Surrogate-model predictions

- P6/mmm ZrB2(0001) on Fm-3m HoS(100): ML-estimated r2SCAN+rVV10 work of separation 2.32 J/m²
- cubic BaZrO3(110) on top of orthorhombic SnS(100): ML-estimated r2SCAN+rVV10 work of separation 0.48 J/m²
- cubic CoSi(100) on top of ε-Cu15Si4(100): ML-estimated r2SCAN+rVV10 work of separation 2.99 J/m²
- fcc Rh(110) on top of η′-Cu6Sn5(001): ML-estimated r2SCAN+rVV10 work of separation 3.8 J/m²
- tetragonal HfH2(101) on top of phase III KNO3(11-20): ML-estimated r2SCAN+rVV10 (remark: this method failed a lab check: work of separation) work of separation 0.77 J/m²
- F-43m TiNiSn(100) on P63mc InN(11-20): ML-estimated r2SCAN+rVV10 work of separation 3.01 J/m²
- orthorhombic Ir2Si(001) on top of orthorhombic Nb2B3(010): ML-estimated r2SCAN+rVV10 work of separation 4.88 J/m²
- TaN(10-10) (P-6m2) on top of orthorhombic Sr2Nb2O7(010): ML-estimated r2SCAN+rVV10 (remark: this method failed a lab check: work of separation) work of separation 0.88 J/m²